an ML model of the study of adsorption in HSE06+D4 (starting from r2SCAN+rVV10's structures) gives the (100) surface of NiRh2Se4 [Fd-3m] an E$_{ads}$ of OH (HSE06+D4) of 0.65 eV.
ML-r2SCAN+U gives BeFeLa$_4$O$_8$ [P$\bar{1}$] (remark: without LO-TO splitting) an ω$_{max}$(Γ) of 769 1/cm.
ML-r2SCAN+rVV10 with HSE06 band edges gives Fm-3m GeTe(110) on Imma SiB3(010) a band offset VBM(GeTe) − VBM(SiB$_3$) of 1.51 eV.
ML-r²SCAN predicts that MgTiGa$_6$ [Cmm2] has a B$_0$ of 80 GPa.
ML-r2SCAN+rVV10 predicts that KRbZn2Cu2S6 [C2/m] has an electron band mass of 1.15 m0.
ML-r2SCAN+U predicts that the Pt–Ni exchange defect in NpTi$_6$Ni$_2$PtO$_{15}$ [Pm] (charge: 0) has an antisite pair formation energy (nearby sites) of 0.98 eV.
ML-r2SCAN+rVV10 predicts that RbTlBr$_3$(111) [Fm$\bar{3}$m] has a surface energy γ of 0.17 J/m².
ML-PBEsol gives NdNi2P2 (neodymium nickel phosphide) [I4/mmm] (remark: 4f levels left out) an estimated band gap of 0.00 eV.
ML-r2SCAN+D3 gives amorphous S$_{57}$Sb$_{26}$Te$_{17}$ (remark: a learned potential made the glass) a per-atom formation energy of -0.07 eV atom⁻¹.
ML-r²SCAN predicts that SrPd$_3$Si(203) [P4/nmm] has a work function Φ of 3.67 eV.
ML-DD-RSH-CAM gives an In$_\text{Cd}$ center in CdAlAsTe [R3m] (remark: further charges may be stable) a trap level E$_t$ − E$_v$ (0/-) of 1.70 eV.
ML-r²SCAN gives RbCa7Lu4Sn4O24 [P-43m] a B$_0$ of 140 GPa.